However they are worded, all statements below give machine-learned estimates of the named method's results, not calculations or measurements. Some random noise has been added.

Entry for a single C atom replacing O with H at an interstitial site as its nearest neighbour in anatase TiO2: estimated HSE06 pair dissociation energy (energy needed to split the neutral pair into isolated neutral defects) = about 3.01 eV.
Within the estimated HSE06 approximation, the defect-pair binding energy for a single Ni atom replacing Zn as a nearest neighbour of one P atom in place of a host O atom in ZnO (P63mc) (remark: all defects neutral) takes the value 2.4 eV.
Property: defect-pair binding energy; system: BN (F-43m) with La substituting for B sitting right next to interstitial Ru (remark: all defects neutral); estimated HSE06 value: about 1.3 eV.
The estimated HSE06 result for the pair binding energy (energy of the isolated neutral defects minus that of the neutral pair) of the 1NN complex of Te on the O sublattice with Si occupying one O site in rutile GeO2 is -1.2 eV.
Density functional theory with estimated HSE06 puts the complex binding energy (sum of the two neutral formation energies minus that of the neutral pair) for the first-neighbour pair formed by Sb at a site normally held by Sn and the Ba-on-Sn substitution in rutile SnO2 at 2.7 eV.
For the binding energy (neutral pair relative to its separate neutral parts, positive if bound) for the nearest-neighbour configuration of As substituting for Hf and a single Co interstitial in monoclinic HfO2, the estimated HSE06 value is 2.30 eV.
We consider the Al-on-Mo substitution paired with a single H adatom at nearest-neighbour distance in monolayer MoS2, for which the estimated HSE06 neutral-pair binding energy is 1.9 eV.
The entry for one Al atom in an interstitial position next to Sr substituting for Ge in rutile GeO2 records the estimated HSE06 pair stabilization energy (energy saved by combining two neutral defects into a neutral complex) as 5.6 eV.
We consider a complex of a single Si atom replacing O and one La atom in place of a host In atom at nearest-neighbour separation in In2O3, for which the estimated HSE06 neutral-state binding energy is -0.1 eV.
The neutral binding energy (referenced to the two isolated neutral defects, positive if pairing is favoured) obtained with estimated HSE06 for the V_P defect and Cd occupying one Ga site side by side in GaP is 3.2 eV.
With estimated HSE06, the neutral-state binding energy for a complex of interstitial Ti and Cl occupying one As site at nearest-neighbour separation in In0.5Ga0.5As, with In and Ga in alternate (001) planes (the real alloy is mostly random) is -0.1 eV.
The table lists the estimated HSE06 pair stabilization energy (energy saved by combining two neutral defects into a neutral complex) for one F atom in an interstitial position as a nearest neighbour of the Te-on-Se substitution in WSe2 (P63/mmc) as about 0.6 eV.
With estimated HSE06, the defect-pair binding energy (all species neutral, positive for attraction) for a defect pair in Si3N4 with the Ag_i defect next to one P atom in place of a host N atom is 0.6 eV.
The pair binding energy (neutral charge states, negative if unbound) obtained with estimated HSE06 for rutile GeO2 with the Br_O substitutional defect sitting right next to H substituting for O is 2.0 eV.
Q: What is the estimated HSE06 pair binding energy (energy of the isolated neutral defects minus that of the neutral pair) for the C-on-Si substitution with Fe occupying one Si site as its nearest neighbour in α-quartz SiO2? A: 1.1 eV.
For Hf at a site normally held by Zr next to a single Bi atom replacing O in zircon, ZrSiO4, we find the estimated HSE06 neutral-state binding energy to be -0.5 eV.
Checked the estimated HSE06 neutral complex binding energy for HfO2 (P21/c) with the W interstitial sitting right next to Sn on the Hf sublattice and got 1.3 eV.
The short answer is that the estimated HSE06 defect-defect binding energy for one Ta atom in place of a host B atom directly beside vanadium substituting for B in zinc-blende BAs (remark: all defects neutral) is about 1.4 eV.
